Estimates from a network trained on simulations for materials that may not exist

Compound  Symmetry  System  Theory  Remark  Result
hexagonal C6H8N10O10  P63  -  ML-DFT-HSE06  -  predicted VBM–CBM gap 3.93 eV
interface of In0.125Al0.375Ga0.5N with AlGaN (Al content 12.5%), (10−10) orientation, at the in-plane lattice constant of AlN  -  -  ML-HSE06+SOC  this method failed a lab check  conduction band offset of Al0.125Ga0.875N with respect to In0.125Al0.375Ga0.5N 0.15 eV
interface of Al0.875Ga0.125As0.875P0.125 with InAlP (In content 12.5%), (001) orientation, at the in-plane lattice constant of GaAs  -  -  ML-HSE06+SOC  this method failed a lab check  valence band offset of Al0.875Ga0.125As0.875P0.125 with respect to In0.125Al0.875P 0.33 eV
monoclinic I3 In1 Sr2  P21/m  (101) facet  ML-DFT-r2SCAN  -  surface energy per unit area 0.16 J/m²
a-Si–Ca–O–N (31.9 at.% Si, 12.4 at.% Ca, 14.5 at.% O and 41.2 at.% N)  -  -  ML-DFT-r2SCAN  a learned potential made the glass  static relative permittivity 10.2
a-SbTeSe (atomic ratio Sb:Te:Se = 39:38:23)  -  -  ML-r²SCAN+D3  a learned potential made the glass  predicted E_gap (excl. tail states) 1.10 eV
tetragonal Ag2 Ge1 S4 Zn1  I-4  neutral sulfur vacancy defect (VS), S-rich limit  ML-DFT-r2SCAN  -  ΔE_f 2.04 eV
Ba3O2At2  C2/m  -  ML-r²SCAN+rVV10  -  rigidity modulus 11.5 GPa
tetragonal Ba1 Pd1 Zn6  P4/mmm  -  ML-DFT-PBEsol  -  incompressibility 65 GPa
monoclinic Ge2 O6 Sn1  C2/c  hydrogen interstitial (H_i)  an ML model of the study of a defect (r²SCAN, against HSE06's band edges)  further charges may be stable  formation energy of the defect with the Fermi level at mid-gap, under growth conditions that favour it -0.51 eV
Ag13Te  Cmcm  (021) surface  ML-RPBE  -  CO adsorption energy (RPBE) -0.15 eV
interface of K0.5Na0.5NbO3 with AgNbO3, (001) orientation, at the in-plane lattice constant of Sr0.5Ca0.5HfO3  -  -  an ML model of a dielectric-dependent hybrid+SOC  this method failed a lab check  valence band offset of K0.5Na0.5NbO3 with respect to AgNbO3 -0.54 eV
orthorhombic Bi9 H1 O19 Rb1 Y3  Cmc21  -  ML-DFT-r2SCAN  -  incompressibility 46.4 GPa
monoclinic As2 Ba1 O8 Zn2  P21/c  germanium on the arsenic site (GeAs)  ML-r²SCAN with HSE06 band edges  further charges may be stable  (0/1-) acceptor level above the valence band 1.94 eV
orthorhombic Be3 Cd1 Se8 Zn4  Cmm2  -  ML-DFT-r2SCAN  -  formation energy -0.84 eV/atom
amorphous Ti65Hf28Ta7 oxide  -  -  ML-r²SCAN with HSE06's shift  a learned potential made the glass; this method failed a lab check  predicted Tauc bandgap E_g 4.13 eV
Nb2Rh9Ga  P4/mmm  -  ML-DFT-HSE06  -  predicted VBM–CBM gap 0.00 eV
hexagonal Cu2 Ga4 Ni3 Pt5  P63/m  -  ML-DFT-r2SCAN  -  rigidity modulus 67 GPa
monoclinic Cs3 F27 Os3 Rb1 Sn1  P21  -  ML-HSEsol  without LO-TO splitting  highest phonon wavenumber at q = 0 (without LO–TO splitting) 762 cm^-1
Fm-3m PbF2(110)/I-42m Cu2CdSnS4(001) junction  -  -  ML-r²SCAN+rVV10 with HSE06 band edges  -  valence band offset of PbF2 with respect to Cu2CdSnS4 -2.39 eV
hexagonal Cu3 Mg1 Ni21 Sc7 Si16  P-6m2  -  ML-DFT-r2SCAN  -  predicted VBM–CBM gap 0.00 eV
amorphous Mg96Zr4 oxide  -  -  ML-DFT-r2SCAN  a learned potential made the glass  formation energy E_f -2.73 eV/atom
a-Al0.5Si0.5O1.5N0.17 gate dielectric on GaAs  -  -  ML-r²SCAN with hybrid band edges  a learned potential made the glass; this method failed a lab check  conduction-band offset ΔE_c (Al0.5Si0.5O1.5N0.17 relative to GaAs) 3.08 eV
Na2BaSr2Sn2  R-3m  -  ML-DFT-r2SCAN  -  hole effective mass 0.77 m_e
interface of AlSb with In0.3125Ga0.6875P0.125Sb0.875, (110) orientation, at the in-plane lattice constant of In0.297Ga0.703As  -  -  ML-HSE06+SOC  this method failed a lab check  conduction band offset of In0.3125Ga0.6875P0.125Sb0.875 with respect to AlSb -0.03 eV
orthorhombic Co1 Ni1 O6 Pd1 Pt1  Cmmm  -  ML-r²SCAN+U  -  predicted VBM–CBM gap 0.63 eV
orthorhombic Rh5 Ru3  Cmmm  -  ML-DFT-r2SCAN  -  free-carrier plasma frequency 7.65 eV
Ba2ZnMoO6  Fm-3m  interstitial La  ML-DFT-HSE06  further charges may be stable  (1+/0) donor level above the valence band 3.13 eV
monoclinic Ge5 Si11  Cm  rhodium on the germanium site (RhGe)  ML-r²SCAN with HSE06 band edges  further charges may be stable  (0/1-) acceptor level above the valence band 0.71 eV
orthorhombic Al2 Mg1 Se4  Cmmm  (111) facet  ML-r²SCAN+rVV10  -  ionization potential 5.92 eV
Pnma YCrO3(100)/Fm-3m PbSe(110) junction  -  -  ML-r²SCAN+rVV10 with HSE06 band edges  -  valence band offset of YCrO3 with respect to PbSe -1.94 eV
a-HfTeSe (atomic ratio Hf:Te:Se = 29:49:22)  -  -  ML-r²SCAN+rVV10  a learned potential made the glass  ΔE_f -0.77 eV/atom